formula & method & interface energy [J/m²] \\
\hline
Cr on β-Ga$_{2}$O$_{3}$ (010) & ML-DFT-r2SCAN & 1.85 \\
Zr$_{2}$Ni on In$_{2}$AsP (110) & ML-DFT-r2SCAN & -0.87 \\
In on AlAs (001) & ML-DFT-r2SCAN & 0.42 \\
PdSn$_{3}$ on c-BN (001) & ML-DFT-r2SCAN & 4.64 \\